A machine-learned model estimated all of the following values to approximate the stated functional; they are not calculations or measurements. Some random noise has been added.

The binding energy (neutral pair relative to its separate neutral parts, positive if bound) obtained with ML-estimated HSE06 for the first-neighbour pair formed by Sb substituting for O and F on the O sublattice in quartz-type GeO2 is 2.3 eV.
With the ML-estimated HSE06 functional, the pair binding energy (neutral charge states, negative if unbound) for the nearest-neighbour configuration of a vacant Ge site and the P-on-Ge substitution in quartz-type GeO2 works out to 4.8 eV.
System: the 1NN complex of a single Mn interstitial with Nb at a site normally held by N in orthorhombic Si2N2O; functional: ML-estimated HSE06; binding energy (energy released when two neutral defects form a neutral pair): 0.4 eV.
Q: What is the ML-estimated r2SCAN+rVV10 relaxed separation work for the Bi(0001)/LaB6(111) (calcium hexaboride structure) junction incorporating H impurities at 5.9e14 cm⁻² (remark: this method has passed no lab check, and failed one on pairs that react)? A: 0.5 J/m2.
With the ML-estimated r2SCAN functional, the dopant segregation energy (positive if the dopant prefers the semiconductor interior to every interface site) for the TiAl/Si(001) heterointerface hosting an extra Ta atom between lattice sites (remark: an idealized interface) works out to -3.0 eV.
In the case of a substitutional B atom in the interfacial region of NiGe/SiGe(001) (remark: an idealized interface), the segregation energy (dopant energy at the best interface site minus that inside the semiconductor) from ML-estimated r2SCAN is about 0.6 eV.
ML-estimated r2SCAN+rVV10 film-substrate work of separation (including relaxation, with the impurity remaining on the surface where it is more stable) for TiSi2(010) (C49 structure) coated with CuAu(101), with H at 0.55 monolayer coverage at the boundary (remark: this method has passed no lab check, and failed one on pairs that react): 1.8 J/m².
In this work, the binding energy of the added interstitial for the Zn interstitial bound to the dopant-decorated vacancy S4V in Ge (Fd-3m) (remark: all defects neutral) at the ML-estimated HSE06 level is about 2.1 eV.
In the case of Ni2Si(100) (Co2Si structure) coated with Cr(110), with 6.8e14 atoms/cm² of S at the boundary (remark: this method has passed no lab check, and failed one on pairs that react), the relaxed work of separation from ML-estimated r2SCAN+rVV10 is 1.3 J/m2.
With exchange and correlation described by ML-estimated HSE06, the total binding energy (fully separated minus clustered, neutral charge states throughout) for a dopant-vacancy complex of composition Bi3SV in Ge (Fd-3m) is 7.3 eV.
What does ML-estimated r2SCAN give for the segregation energy per atom (most stable interface position minus a position inside the semiconductor) of interstitial Ti at the boundary between SiGe(110) and a film of Cr3Si (A15) (remark: an idealized interface)? -3.1 eV.
The ML-estimated HSE06 functional places the pairing energy (isolated neutral defects minus neutral pair, positive if bound) for an extra Mn atom between lattice sites and Bi at a site normally held by Si on neighbouring sites in silicon at 0.3 eV.
As for the first-neighbour pair formed by one Pd atom in an interstitial position and interstitial Pd in bulk 2H-WSe2 (remark: all defects neutral), the binding energy with ML-estimated HSE06 comes out at about 0.80 eV.
As for a single O atom replacing S immediately neighbouring one Ta atom in place of a host W atom in monolayer WS2, the binding energy (separated minus paired, all defects neutral) with ML-estimated HSE06 comes out at about 0.6 eV.
Density functional theory with ML-estimated r2SCAN puts the interfacial work of separation (both surfaces relaxed, impurity retained by the one that binds it more strongly) for the Cu(001)-on-V2C(111) (ζ-Fe2N structure) interface carrying F at 0.14 monolayer coverage (remark: not checked against measurements) at 1.8 J/m2.
